A fitted model's guesses for possibly hypothetical materials (not simulated directly):

With ML-r²SCAN+rVV10 with HSE06 band edges, we obtain for SnO(001) (litharge type) with a La(001) overlayer a Φ<sub>Bn</sub> of -0.38 eV.